{"compound": "BaHf(BO3)2", "space_group": "R-3c", "system": "silicon on the boron site", "method": "ML-r²SCAN with HSE06 band edges", "remark": "further charges may be stable", "transition level above valence band (+1/0) [eV]": 3.7}
{"compound": "Al2VCd4S7O", "space_group": "P21/c", "system": "interstitial O", "method": "ML-HSE06", "remark": "further charges may be stable", "transition level above valence band (+1/0) [eV]": 0.3}
{"compound": "BaSi6ON8", "space_group": "Imm2", "system": "carbon on the oxygen site", "method": "ML-r²SCAN with HSE06 band edges", "remark": "further charges may be stable", "transition level above valence band (+1/0) [eV]": 2.3}
{"compound": "Na3SbO3", "space_group": "I-43m", "system": "fluorine on the oxygen site", "method": "ML-r²SCAN with HSE06 band edges", "remark": "further charges may be stable", "transition level above valence band (+1/0) [eV]": 2.0}
{"compound": "Lu3Ga5O12", "space_group": "Ia-3d", "system": "N on O's site", "method": "ML-HSE06", "remark": "further charges may be stable", "transition level above valence band (+1/0) [eV]": 1.8}
{"compound": "orthorhombic perovskite SrZrO3", "space_group": "Pnma", "system": "chlorine on the oxygen site", "method": "ML-HSE06", "remark": "further charges may be stable", "transition level above valence band (+1/0) [eV]": 5.3}
{"compound": "CaAlHfO4F", "space_group": "C2/c", "system": "aluminum vacancy", "method": "ML-r²SCAN with HSE06 band edges", "remark": "further charges may be stable", "transition level above valence band (+1/0) [eV]": 1.4}
{"compound": "KPO3NH3", "space_group": "P6_3", "system": "nitrogen self-interstitial", "method": "ML-r²SCAN with HSE06 band edges", "remark": "further charges may be stable", "transition level above valence band (+1/0) [eV]": 2.2}
{"compound": "CaSiN2", "space_group": "Pna2_1", "system": "silicon antisite on the nitrogen site", "method": "ML-HSE06", "remark": "further charges may be stable", "transition level above valence band (+1/0) [eV]": 1.5}
{"compound": "PtGeSb", "space_group": "Pbca", "system": "antimony vacancy", "method": "ML-HSE06", "remark": "further charges may be stable", "transition level above valence band (+1/0) [eV]": 0.2}
{"compound": "BaTi2O5", "space_group": "Pnma", "system": "tantalum on the titanium site", "method": "ML-r²SCAN with HSE06 band edges", "remark": "further charges may be stable", "transition level above valence band (+1/0) [eV]": 4.1}
{"compound": "TeSe5", "space_group": "C2", "system": "chlorine on the selenium site", "method": "ML-HSE06", "remark": "further charges may be stable", "transition level above valence band (+1/0) [eV]": 0.7}